At the ML-r2SCAN level, a neutral nitrogen-site vacancy in Ti₃N₇ [No. 139] (in the nitrogen-rich limit) shows a defect formation enthalpy ΔHf of -0.4 eV.
At the ML-r2SCAN level, La₂V₃Si₂O₁₂ [No. 2] shows a static dielectric constant of 23.
At the ML-r²SCAN with HSE06 band edges level, RuAl in contact with c-BN(001) (remark: this method failed a lab check) shows an n-type barrier height of 3.3 eV.
According to ML-r²SCAN+rVV10, K₂CeCu₂Se₄ [No. 162] has an average electron effective mass of 27 mₑ.
According to ML-r²SCAN+rVV10, a CoAl(110) coating on ZrSi(210) (FeB structure) (remark: this method failed a lab check) has an interfacial cleavage energy of 3.2 J m-2.
According to ML-r2SCAN, BaCa₂Te₃(10-12) [No. 164] has an ionization energy of 4.6 eV.
At the ML-r2SCAN level, Cd3Rh on amorphous Al2O3 with 7 O/nm² between them (remark: a learned potential made the glass; this method failed a lab check) shows a Φm,eff of 5.3 eV.
According to ML-HSE06, arsenic replacing boron in LiSr₂ScB₄O₁₀ [No. 14] (remark: further charges may be stable) has a (0/−) level relative to the valence band maximum of 4.6 eV.
According to ML-r2SCAN, Y₂NiRhAl(0 1 0) [No. 44] has a vacuum work function of 2.8 eV.
According to ML-r2SCAN, TaNi₂ in contact with Si(111), with segregated Ti has an interfacial energy of -0.2 J m-2.
According to an ML model of the study of a defect (r²SCAN+rVV10, against HSE06's band edges), interstitial H in HgBe4Te5 [I-4] (remark: further charges may be stable) has an energy of formation of the defect with the Fermi energy at the gap centre, in the growth limit that favours it of 1.7 eV.
At the ML-r2SCAN level, RbNa2PO4 [P21/m] shows an average electron effective mass of 0.5 mₑ.
According to ML-r²SCAN+U, AgFeN2O7 [P21] (at 300 K) has a kL (no isotope scattering) of 0.9 W/m·K.
According to ML-r²SCAN and r²SCAN+rVV10, Na₂TlSn₂Cl₇ [No. 44] has a static dielectric constant of 22.
According to ML-r²SCAN with hybrid band edges, the 1L WS₂/Lu₂O₃ interface (remark: a learned potential made the glass; this method failed a lab check) has a CBO (Lu₂O₃ relative to WS₂) of 2.8 eV.
At the ML-r²SCAN+rVV10 level, amorphous SiCNH (atomic ratio Si:C:N:H = 17:64:7:12, mass density 2.609 g cm⁻³) (remark: a learned potential made the glass) shows a modulus of elasticity in tension of 257 GPa.
According to ML-r²SCAN+D3, amorphous Te35Si9S56 (remark: a learned potential made the glass) has a formation energy per atom (ΔEf) of -0.2 eV atom⁻¹.
According to ML-RPBE, Tb₂Re₂C₃(0 0 1) [No. 12] has an E_ads of CO (RPBE) of -1.8 eV.
According to ML-DD-RSH-CAM, a nitrogen antisite on the scandium site in Sc₃Al₂Ga₃N₈ [No. 33] (remark: further charges may be stable) has a (0/−) level relative to the valence band maximum of 2.8 eV.
At the ML-r2SCAN level, WRe₅Ga₆Si₆ [No. 25] shows an estimated electronic band gap of 0.0 eV.
At the ML-r2SCAN level, LaMg₆Sn₆ [No. 71] shows a B0 of 50 GPa.
At the ML-r2SCAN level, Sc18Nb2In3Se16 [P4/mmm] shows a shear modulus μ of 48 GPa.
At the ML-r2SCAN level, Sr3La2Si4Pd6 [Imm2] shows a shear modulus μ of 27 GPa.
According to ML-HSE06, Cu₉Be₄AuSi₄B₂Se₂₀ [No. 82] has an estimated electronic band gap of 2.1 eV.